Estimates, from a fitted model

Columns: ML-estimated Debye temperature [kelvins]; ML-estimated compression modulus [gigapascals]; ML-estimated volume per atom [Å³]; ML-estimated T_m [K]
MnCrH4O2F5 is 380, 46, 10.38, 750
ScGaAu2 is 180, 130, 17.27, 1400
TiGaAg2 is 240, 110, 16.28, 1300
SrSb12Co4 is 290, 90, 22.8, 1200
Ti6Zr7Al16 (space group Fm-3m) is 470, 110, 17.70, 1800
BaPt3P is 180, 110, 19.33, 1700
Ca3Pb0.92Ba0.08O is 330, 64, 23.1, 1800
LiVMoO6 is 390, 59, 12.27, 1000
Mg3V is 420, 55, 19.68, 1200
LaMo2Si2C is 420, 160, 16.23, 2100
In2PdPt (space group P63/mmc) is 230, 130, 18.66, 1400
TiO13 is 290, 13, 14.39, 360
Si4PtNi is 390, 160, 14.46, 1300
Ca2Cr3(AsO)2 is 340, 79, 15.31, 1700
LaSr0.59Ba0.41ZnO4 is 370, 110, 14.75, 1800
Ca4Pd2O is 280, 58, 22.2, 1200
YbNbPr is 160, 47, 28.0, 1200
EuGa3Be is 300, 62, 18.56, 1200
CeB2Ru2C is 420, 190, 12.45, 1900
GdAu2.63Co0.37 is 170, 120, 19.18, 1500
TaRhGe (space group Ima2) is 340, 220, 15.24, 1900
LaAl2.3Ni2.7 (space group P6/mmm) is 370, 100, 16.47, 1500
YbCr2C is 370, 140, 13.14, 1700
TaMo2Si4 is 580, 210, 14.18, 2200
Si6Ge4Mo is 500, 110, 16.86, 1200
CsZnAs is 210, 32, 30.6, 1200
CdPd1.17V0.08Sb is 200, 90, 20.8, 1100
SmAsSe is 280, 80, 23.1, 1900
SmPdSi3 is 390, 120, 17.65, 1600
Ni2PdO4 (space group Pnma) is 460, 170, 10.25, 1500
Li2PtBr4Cl2O8 is 180, 18, 18.00, 450
TaTe2PtAu4 is 130, 90, 20.4, 1100